Estimates for ideal, clean interfaces

We ran ML-r2SCAN+rVV10 on SiC(110) (F-43m)/cubic KMgF3(110) and found that its interface separation energy is 1.67 J m⁻².